Approximate values: calculated results with some random noise added.

Checked the approximate r2SCAN ε(+/2−) − Ev for a N_O-Sc_Zr pair in baddeleyite (zirconium(IV) oxide) and got 1.67 eV.
The approximate r²SCAN+rVV10 with HSE06 band edges band offset CBM(YF3) − CBM(Sb2S3) for the orthorhombic YF3(010)/orthorhombic Sb2S3(100) interface is about 3.9 eV.
For the change in n-type Schottky barrier height for As for Si in plane 2 (site 1, with 4 Si as neighbours) at a contact of amorphous Ti0.33Si0.67 on Si, sample 1, the approximate r²SCAN (VASP, relaxed) value is -0.25 eV.
The entry for C in place of N at the interface of In0.25Ga0.75N on GaN(0001) (2.85×10¹⁴ per cm²) records the approximate r2SCAN interface segregation energy with respect to a bulk-like site in In0.25Ga0.75N as 0.00 eV.
This section concerns P42/mbc PdSe(110) on C2/m HgCdO2(11-1), whose band offset VBM(PdSe) − VBM(HgCdO2) in approximate r²SCAN+rVV10 with HSE06 band edges is about 0.42 eV.
The approximate r2SCAN result for the migration barrier in all three dimensions of interstitial C (C_i) diffusion in Al2O3 (aluminum(III) oxide) (R-3c, rhombohedral, corundum, +4 charge state) (remark: r2SCAN's barrier changed by +0.65 eV from the smaller supercell to the larger, so it may not be converged in the cell's size) is 3.86 eV.
Next is H as an interstitial at the interface of AlN on GaN(0001) (2.85×10¹⁴ per cm²), where approximate HSE06 puts the interface segregation energy with respect to a bulk-like site in AlN at 0.02 eV.
Approximate HSE06 | substitutional Ga on Ge or Si sites at the Ge/Si(110) interface (1.59×10¹⁴ per cm²) | energy of segregation from the silicon interior to the interface | -0.44 eV
The total energy with the impurity replacing Ge in the interior of Ge minus that with it at the main interface site obtained with approximate r2SCAN for Mg in place of Ge or Si at the interface of Ge on Si0.25Ge0.75(001) (1.59×10¹⁴ per cm²) (remark: the alloy is an ordered stand-in) is 0.00 eV.
For an Al_Si-N_O pair in zircon-type ZrSiO4 (remark: Al_Si–N_O(+6) has rearranged away from the named sites; Al_Si–N_O(+6) may not be converged; Al_Si–N_O(+4) has rearranged away from the named sites), approximate HSE06 gives the Ec − ε(6+/4+) as about 5.30 eV.
For the binding energy Eb for neutral defects (energy cost of separating the pair) of N on Se's site next to interstitial H in 2H-WSe2 (P63/mmc), approximate HSE06 yields about 2.72 eV.
